According to ML-r²SCAN+rVV10, amorphous Sb–Te–Se (33 at.% Sb, 21 at.% Te and 46 at.% Se) (remark: a learned potential made the glass) has an E of 20.0 GPa.